Estimated by a model fitted to DFT

Within ML-HSE06, a substitutional Ge impurity at the Ga site adjacent to a substitutional C impurity at the Ga site (Ge_Ga–C_Ga) in β-Ga2O3 is found to have a pairing energy (n-type limit, E_F = E_c, positive if bound) of 0.46 eV. Within ML-estimated HSE06, Al on C's site next to Y on Si's site in 4H-SiC [P63mc] (remark: shallow levels aren't counted) is found to have a (0/-1) level's depth below the conduction band minimum of 1.4 eV. Migration of the Ga interstitial in zinc-blende ZnTe [#216] (-1 charge state) was studied in ML-r2SCAN, where its migration barrier equals 0.87 eV. Within ML-predicted HSE06, a missing Zr atom adjacent to a substitutional Mg impurity at the Zr site (v_Zr–Mg_Zr) in monoclinic ZrO2 is found to have a pairing energy (Mg_Zr[0] + v_Zr[0] ⇌ (Mg_Zr–v_Zr)[0], positive if bound) of 1.14 eV. Within estimated HSE06, C migration by the interstitial mechanism in GaP [F-43m] (zinc-blende, charge -2) is found to have a migration barrier of 1.31 eV. Within surrogate HSE06, the Li interstitial adjacent to a substitutional Ta impurity at the Hf site (Li_i–Ta_Hf) in monoclinic HfO2 (remark: shallow levels aren't counted) is found to have a (+2/+1) level relative to the valence band maximum of 4.24 eV. Migration of the Fe interstitial in θ-Al2O3 [#12] (+2 charge state) was studied in ML-estimated HSE06, where its migration barrier equals 0.57 eV. Within ML-predicted HSE06, the K interstitial adjacent to the Cu interstitial (K_i–Cu_i) in diamond cubic Si [#227] (remark: shallow levels aren't counted) is found to have a (+1/0) level relative to the valence band maximum of 1 eV. La on Sn's site next to interstitial Be in rutile SnO2 [P42/mnm] was studied in ML-predicted HSE06, where its pairing energy (p-type limit, E_F = E_v, positive if bound) equals 0.21 eV. N migration by the interstitial mechanism in BAs [F-43m] (zinc-blende, charge 0) was studied in surrogate r2SCAN, where its migration barrier equals 1.36 eV. Migration of the Ta interstitial in cuprite Cu2O [#224] (+1 charge state) was studied in ML-predicted HSE06, where its migration barrier equals 1.2 eV. Cd on Te's site next to Cd on Te's site in zinc-blende CdTe [F-43m] was studied in ML-HSE06, where its pairing energy (n-type limit, E_F = E_c, positive if bound) equals 0.84 eV. H migration by the interstitial mechanism in InGaZnO4 [P2/m] (ordered crystalline, charge -1) was studied in ML-estimated r2SCAN, where its migration barrier equals 0.78 eV. The vanadium interstitial adjacent to a substitutional Sb impurity at the B site in BN [#216] was studied in surrogate HSE06, where its pairing energy (Sb_B[+2] + vanadium_i[+2] ⇌ (Sb_B–vanadium_i)[+4], positive if bound) equals -1.92 eV. Within surrogate HSE06, a substitutional Te impurity at the N site adjacent to a substitutional C impurity at the Ga site (Te_N–C_Ga) in wurtzite GaN [#186] is found to have a pairing energy (C_Ga[+1] + Te_N[+1] + 2 e⁻ ⇌ (C_Ga–Te_N)[0], positive if bound) of 1.69 eV. A substitutional Y impurity at the Ga site adjacent to a substitutional Sr impurity at the Ga site (Y_Ga–Sr_Ga) in zinc-blende GaSb [#216] was studied in ML-estimated HSE06, where its pairing energy (Sr_Ga[-1] + Y_Ga[0] ⇌ (Sr_Ga–Y_Ga)[-1], positive if bound) equals -0.07 eV.